# Values estimated by a neural network for possibly hypothetical materials (not simulated directly)

ML-r2SCAN run on SnPt₂Pd₄ (C2/m) finished: plasma energy = 4.26 eV